Values estimated by a neural network for possibly hypothetical materials (not simulated directly).

PbNi(VO4)2 [R-3] by ML-r2SCAN+U => hole effective mass along c 6.1 m_0
KFr4At5 [Immm] by ML-r2SCAN+rVV10 => hole effective mass along c 3.5 m_0
C6H3F3O2 [P2_12_12_1] by ML-r2SCAN+rVV10 => hole effective mass along c 10.3 m_0
YCoF5 [C2/c] by ML-r2SCAN+U => hole effective mass along c 12.3 m_0
UTl2Se4 [I4/mmm] by ML-r²SCAN => hole effective mass along c 1.71 m_0
C5H3CdN5O2 [P2_1/c] by ML-r2SCAN+rVV10 => hole effective mass along c 4.9 m_0
Ba2B2Os4Br12O7 [Immm] by ML-r2SCAN+rVV10 => hole effective mass along c 4.8 m_0
Ba2HgH3F9 [Pnnm] by ML-r²SCAN => hole effective mass along c 17.1 m_0
AgRb2KTe2O6 [P321] by ML-r²SCAN => hole effective mass along c 5.1 m_0
FeP4 [C2221] by ML-r²SCAN => hole effective mass along c 1.35 m_0
KLiAl2O9As2 [Pnma] by ML-r²SCAN => hole effective mass along c 10.0 m_0
LiLa3ZrMo3PtO13 [I-4m2] by ML-r2SCAN+U => hole effective mass along c 8.5 m_0
TiCr2Ag2Se6 [P-31m] by ML-r²SCAN => hole effective mass along c 0.73 m_0
HgCs3Cl5 [Pnma] by ML-r2SCAN+rVV10 => hole effective mass along c 11.8 m_0
Hf2Ca3O7 [Imm2] by ML-r²SCAN => hole effective mass along c 2.67 m_0
Al2MgSe2S2 [R-3m] by ML-r2SCAN+rVV10 => hole effective mass along c 15.6 m_0
Pt3CoO8 [R-3m] by ML-r2SCAN+rVV10 => hole effective mass along c 7.3 m_0
GaRb5Sb3H3 [P2_1/c] by ML-r2SCAN+rVV10 => hole effective mass along c 3.8 m_0
HgPbCl2 [R3m] by ML-r2SCAN+rVV10 => hole effective mass along c 0.64 m_0
ZrMgN2 [R-3m] by ML-r²SCAN => hole effective mass along c 0.85 m_0
RhTiYTb6O14 [C2] by ML-r²SCAN => hole effective mass along c 8.7 m_0
FrY2CuS4 [Cmcm] by ML-r²SCAN => hole effective mass along c 1.71 m_0
CaH3SI3 [Pm] by ML-r2SCAN+rVV10 => hole effective mass along c 2.00 m_0
SnAg2SrS4 [I222] by ML-r²SCAN => hole effective mass along c 0.65 m_0